Machine-learning estimates, not calculations

surrogate HSE06 gives interstitial copper beside a C_Al substitution in alpha-Al2O3 (remark: shallow levels aren't counted) a ε(0/-2) measured down from the conduction band edge of 2.62 eV.